Rough figures, taken from calculations and perturbed at random

1. monoclinic HfO2 (space group P21/c), Ca on Hf's site next to N on O's site: approximate hybrid DFT (HSE06) (remark: the host may rearrange around Ca_Hf(0)) pair binding energy (neutral defects, positive = bound) 3.2 eV
2. 4H-carborundum, B–Be defect pair (BSi–BeSi): approximate hybrid DFT (HSE06) pair binding energy (B_Si^- + Be_Si^0 → (B_Si-Be_Si)^-, positive = bound) 1.03 eV
3. GaN (space group P63mc), Fe migration by the vacancy mechanism, wurtzite, on Ga's site, paired with a vacancy of Ga, charge -3, unpaired electrons: 5: approximate DFT (r2SCAN) migration barrier in the (0 0 1) plane 2.06 eV
4. corundum (aluminium oxide), La–Cu defect pair (La_Al–Cu_i): approximate hybrid DFT (HSE06) (remark: La_Al–Cu_i(+2) is lower with its parts further apart) (2+/+) level's depth below the conduction band minimum 4.9 eV
5. zincblende zinc(II) sulfide, Ag–Na defect pair (AgZn–NaZn): approximate hybrid DFT (HSE06) pair binding energy (neutral defects, positive = bound) 0.69 eV
6. cubic indium(III) phosphide (space group F-43m), Sn–vacancy defect pair (SnIn–VIn): approximate hybrid DFT (HSE06) (remark: Sn_In–v_In can rearrange into a lower defect) (−/2−) level relative to the valence band maximum 0.51 eV
7. rhombohedral lanthanum aluminum oxide, F–Si defect pair (FO–SiAl): approximate hybrid DFT (HSE06) pair binding energy (F_O^+ + Si_Al^+ → (F_O-Si_Al)^2+, positive = bound) -0.23 eV
8. baddeleyite (zirconium oxide), C–Y defect pair (CO–YZr): approximate hybrid DFT (HSE06) pair binding energy (C_O^2- + Y_Zr^- → (C_O-Y_Zr)^3-, positive = bound) -1.14 eV
9. elemental silicon-I, P–Zn defect pair (PSi–ZnSi): approximate hybrid DFT (HSE06) pair binding energy (Fermi energy at the conduction band edge, positive = bound) 1.37 eV
10. wurtzite AlN (space group P63mc), B on Al's site: approximate hybrid DFT (HSE06) (+/0) level relative to the valence band maximum 0.9 eV
11. zincite (zinc(II) oxide), N–S defect pair (NO–SO): approximate hybrid DFT (HSE06) (remark: N_O–S_O can rearrange into a lower defect) (0/−) level's depth below the conduction band minimum 0.68 eV
12. cubic Y2O3 (space group Ia-3), Hf on Y's site next to interstitial H: approximate hybrid DFT (HSE06) (remark: at or just beyond a band edge in HSE06) (−/2−) level's depth below the conduction band minimum -0.16 eV
13. alpha-quartz silicon dioxide (space group P3221), P–vacancy defect pair (PSi–VO): approximate hybrid DFT (HSE06) (remark: the host may rearrange around P_Si–v_O(+2)) pair binding energy (P_Si^+ + V_O^+ → (P_Si-V_O)^2+, positive = bound) 0.34 eV
14. beta-gallia (space group C2/m), Be–Be defect pair (BeGa–BeGa): approximate hybrid DFT (HSE06) pair binding energy (neutral defects, positive = bound) 0.34 eV
15. gallium(III) arsenide (space group F-43m), Mn diffusing interstitially, zinc-blende, q=+2, unpaired electrons: 5: approximate DFT (r2SCAN) migration barrier for 3D diffusion 0.87 eV
16. BN (space group F-43m), Be on B's site next to O on N's site: approximate hybrid DFT (HSE06) pair binding energy (Fermi energy at mid-gap, positive = bound) 1.62 eV